The following values are all machine-learning estimates of the named functional's results, rather than calculations or measurements. Some random noise has been added.

We consider Rh(111) deposited over Cl at a dose of 1.3e15 cm^-2 on Ni2B(101) (remark: not checked against measurements), for which the ML-estimated DFT-r2SCAN relaxed work of adhesion is 1.6 J/m^2.
The ML-estimated r²SCAN+rVV10 prediction for the work of adhesion (energy per area to part the interface into relaxed surfaces, leaving the impurity where the energy is lower) of an interface holding O at an areal density of 6.9 nm^-2 between In(101) and β-gallia-type Al2O3(100) (remark: this method failed a lab check: a work of adhesion's change between two substrates) is 1.08 J/m^2.
In ML-estimated r²SCAN+rVV10, the work of separation associated with Mg(0001) deposited over 0.43 ML of H on B-terminated ScB2(11-21) (remark: this method has passed no lab check, and failed one on pairs that react) is 1.8 J/m^2.
With exchange and correlation described by ML-estimated r²SCAN+rVV10, the relaxed adhesion energy (work per area to split the interface, minimized over which surface keeps the impurity) for Ni(001) deposited over F at an areal density of 8.2 nm^-2 on LiF(110) (remark: this method failed a lab check: a work of adhesion's change between two substrates) is 0.7 J/m^2.
Note on a film of Ir(111) on ReB2(10-10) with 9.3e14 B atoms per square centimetre at the interface (remark: not checked against measurements): relaxed work of separation with ML-estimated DFT-r2SCAN is 3.97 J/m^2.
In this work, the impurity-modified work of separation for the Pb(001)/Al-terminated Ti2AlN(0001) boundary decorated with 4.8 Mg atoms per square nanometre (remark: not checked against measurements) at the ML-estimated DFT-r2SCAN level is 0.96 J/m^2.
The entry for the interface between Ni(001) and MgGa2O4(001) containing 0.44 ML of S (remark: this method failed a lab check: a work of adhesion's change between two substrates) records the ML-estimated r²SCAN+rVV10 relaxed work of separation as about 0.30 J/m^2.
Evaluating the relaxed work of separation for the Ta(110)/TiB(101) interface after the addition of C at 1/4 monolayer coverage (remark: not checked against measurements) with ML-estimated DFT-r2SCAN gives 4.8 J/m^2.
Method: ML-estimated r²SCAN+rVV10; property: work of separation (relaxed, with the impurity staying on whichever surface gives the lower energy); structure: Ir(111) deposited over 6.0 S atoms per square nanometre on quartz-type GeO2(0001) (remark: this method failed a lab check: a work of adhesion's change between two substrates); value: 0.4 J/m^2.
ML-estimated r²SCAN+rVV10 predicts the relaxed interfacial work of separation for ZnGa2O4(001) covered first with 6.5 atoms of F per square nanometre and then with Ir(111) (remark: this method failed a lab check: a work of adhesion's change between two substrates) to be 1.0 J/m^2.
For the work of separation after relaxation for TaB(111) coated with Ru(0001), with 1/2 ML of Cl at the boundary (remark: this method has passed no lab check, and failed one on pairs that react), the ML-estimated r²SCAN+rVV10 value is 0.89 J/m^2.
What does ML-estimated r²SCAN+rVV10 give for the relaxed interfacial work of separation of a film of Ir(001) on VN(110) with a sheet density of 1.3e15 B atoms per cm² at the interface (remark: this method has passed no lab check, and failed one on pairs that react)? 4.0 J/m^2.
For the Ag(111)/MgAl2O4(001) boundary decorated with a sheet density of 9.2e14 Cl atoms per cm² (remark: not checked against measurements), the film-substrate work of separation (including relaxation, with the impurity remaining on the surface where it is more stable) at the ML-estimated DFT-r2SCAN level of theory is about 0.15 J/m^2.
As for Ru(0001) on baddeleyite-type HfO2(001) with P at 3/4 monolayer coverage trapped beneath the film (remark: not checked against measurements), the interfacial work of separation with ML-estimated DFT-r2SCAN comes out at about 0.3 J/m^2.
System: the Cu(001)/Pd2Si(11-21) interface after the addition of an amount of H equivalent to 0.88 ML (remark: this method has passed no lab check, and failed one on pairs that react); functional: ML-estimated r²SCAN+rVV10; film-substrate work of separation (including relaxation, with the impurity remaining on the surface where it is more stable): 1.6 J/m^2.
Density functional theory with ML-estimated r²SCAN+rVV10 puts the relaxed work of adhesion for Mo2C(111) coated with Cu(001), with 6.1 atoms/nm² of O at the boundary (remark: this method has passed no lab check, and failed one on pairs that react) at about 1.6 J/m^2.
